ML-r2SCAN predicts that CoCu₂Sb₄Y (Pa3̄) has a shear modulus of 37 GPa. ML-r²SCAN+rVV10 predicts that NiO₆Sb₂ (I4₁/a) has a shear modulus of 78 GPa. ML-r2SCAN gives Ba2Be(AsO4)2 (R-3m) a mean electron effective mass of 0.5 electron masses. ML-RPBE predicts that the (13-3) surface of Sr2Sc4Tl4Sn3O16 (Cc) has an adsorption energy of N by RPBE of 1.7 eV. ML-DD-RSH-CAM predicts that Zr_Ba in BaN₂Zr (P4/nmm) (remark: further charges may be stable) has a transition level above valence band (+1/0) of 2.4 eV. ML-r2SCAN predicts that Ag₃Cs₆H₃O₂S₄ (Pc) has a mean electron effective mass of 0.5 electron masses. ML-PBEsol gives Ga₂Sb₇SeY₁₀ (Pm) a formation energy of -1.1 eV per atom. ML-r2SCAN gives TcIr2GeB (R-3m) a shear modulus of 88 GPa. ML-HSE06 + SOC predicts that the In₀.₉₃₇₅Ga₀.₀₆₂₅As₀.₅₆₂₅P₀.₄₃₇₅/In₀.₆₈₇₅Ga₀.₃₁₂₅As₀.₀₆₂₅P₀.₉₃₇₅ interface, coherently strained to (001)-oriented GaAs (remark: this method failed a lab check) has a hole barrier from the first layer into the second of 0.4 eV. ML-r2SCAN gives Co–Ta–Hf glass (74 at.% Co, 15 at.% Ta and 11 at.% Hf) (remark: a learned potential made the glass) a formation energy of 0.0 eV/atom. ML-r²SCAN with hybrid band edges gives Si covered by a-Nd₀.₉La₀.₁O₁.₀₉N₀.₂₇ (remark: a learned potential made the glass; this method failed a lab check; 4f levels left out) an electron barrier of 1.0 eV. ML-r²SCAN+rVV10 predicts that amorphous Ta₀.₃₉K₀.₃₈Ca₀.₁₆Nb₀.₀₇Ox (remark: a learned potential made the glass) has a density of 5.2 g/cm³. ML-r2SCAN predicts that amorphous SiO2/HfO2 with an oxide layer of 50% Be and 50% W (remark: a learned potential made the glass; this method failed a lab check; the HfO2 is largely crystalline) has a threshold shift of 0.01 V. ML-r²SCAN+rVV10 gives Bi₃Mg₃V (P4/mmm) a plasma frequency of 3.8 eV. ML-r2SCAN predicts that a dilute Zn solute in Pd (Fm-3m) has a heat of solution from its element of -1.5 eV. ML-r2SCAN gives Os₂TaZr (Fm3̄m) a predicted band gap of 0.0 eV. ML-r2SCAN gives Tm6WO12 (R-3) an electronic permittivity by r2SCAN of 4.2. ML-r2SCAN gives Co–Nb–Mo–Li glass (61 at.% Co, 22 at.% Nb, 10 at.% Mo and 7 at.% Li) (remark: a learned potential made the glass) a formation energy of 0.1 eV/atom. ML-r²SCAN+rVV10 with HSE06 band edges gives the cubic Rb₂TeCl₆(100)/rhombohedral Bi₂Te₂Se(0001) interface a valence offset (film less substrate) of -0.7 eV. ML-HSE06 gives amorphous As–Se (35 at.% As and 65 at.% Se) (remark: a learned potential made the glass) a predicted gap without tail states of 2.2 eV. ML-DD-RSH-CAM gives V_Sb in BiCsInKSb₈ (P6₃/mmc) (remark: further charges may be stable) a transition level above valence band (0/-1) of 0.3 eV. ML-r²SCAN with HSE06 band edges gives Ca_Cu in CuNbS₃ (Pnma) (under the most favorable growth conditions for the defect) (remark: further charges may be stable) a formation energy with Fermi level in mid gap of 1.3 eV. ML-r2SCAN predicts that Ti₃Pt on an a-ZrO₂ substrate, interfacial oxygen 2 nm⁻² (remark: a learned potential made the glass; this method failed a lab check) has an effective work function of 3.7 eV. ML-r²SCAN+rVV10 with HSE06 band edges predicts that cubic BAs(110) contacted by cubic CuAu₃(111) (remark: this method failed a lab check) has an electron barrier of 1.4 eV.